compound, theory, interface energy [J/m²]
BaGe6 on SiGe(001), ML-DFT (r2SCAN), 0.24
YNi–AlSb(110) interface, ML-DFT (r2SCAN), -0.55
TiP–Si(100) interface, ML-DFT (r2SCAN), 1.60
Mo2C–H-terminated diamond(100) interface, ML-DFT (r2SCAN), 3.23
VPd3–Ga2AsSb(001) interface, ML-DFT (r2SCAN), 0.00
Fe–ZnTe(001) interface, ML-DFT (r2SCAN), 3.39
Ir2Si–ZnO(0001) interface, ML-DFT (r2SCAN), 0.50
Y3Ge5 on 6H-SiC(000-1), ML-DFT (r2SCAN), 1.56